# Machine-learning estimates for real and hypothetical materials (not first-principles results)

Crystal, Space group, Method, Optical anisotropy Δn
monoclinic CoRbF3, C2/m, ML-r2SCAN+U and HSE06, 0.015
tetragonal Nd4Ge3O8, I4/mmm, ML-r2SCAN+U and PBEsol+U, 0.616
CsHoO2, P63/mmc, "ML-r2SCAN, of the electrons alone, at long wavelengths", 0.050
rhombohedral Ca2NCl, R-3m, ML-HSE06, 0.045
cubic NbAlCa2O6, Fm-3m, "ML-r2SCAN, of the electrons alone, at long wavelengths", 0.005
orthorhombic PdMnFeO4, Pnma, ML-PBEsol+U, 0.445
tetragonal CdRbAs, P4/nmm, ML-r2SCAN and r2SCAN+rVV10, 0.698
tetragonal MoAlTmO6, P42nm, ML-HSE06, 0.069